{"formula": "InP/Ga0.625Al0.375As on a (001) GaAs substrate", "xc": "ML-HSE06 + spin-orbit coupling", "remark": "this method failed a lab check", "valence-band edge of the first layer above that of the second layer [eV]": -0.08}